Machine-learning estimates for known or invented materials (not simulated directly):

[ML-r2SCAN+rVV10] ML Sb2Te3/Ti2CCl2 interface: rigid work of separation = 0.22 J/m2
[ML-r2SCAN+rVV10 with HSE06 band edges] ordered BeTe0.5Se0.5 (P3m1, no. 156), Te-on-Se antisite, growth conditions most conducive to defect formation (remark: further charges may be stable): formation energy for EF in the middle of the band gap = -0.04 eV
[ML-r²SCAN] amorphous La44Si34Ta17Ni5 oxide (remark: a learned potential made the glass): DC dielectric constant = 15.6
[ML-r2SCAN+rVV10] InAg2Pt2Se3 (P-6m2, no. 187): enthalpy of formation = -0.26 eV per atom